Machine-learning estimates, not calculations

At the ML-predicted r2SCAN+rVV10 level, R-3m PtTe(0001) on P4/mbm YB4(100) shows a W_sep of 1.65 J/m2. At the ML-predicted r2SCAN+rVV10 level, TaN(10-10) [P-6m2] with a ζ-Fe2N-type V₂C(111) overlayer shows a W_sep of 3.51 J/m2. According to ML-predicted r2SCAN+rVV10, Cmcm ZrSi(010) on R3c BiAlO3(11-20) (remark: this method failed a lab check: work of separation) has a W_sep of 1.82 J/m2. At the ML-predicted r2SCAN+rVV10 level, Fe2P-type Pd₂Si(0001) with a cubic CoSi(111) overlayer shows a W_sep of 4.26 J/m2.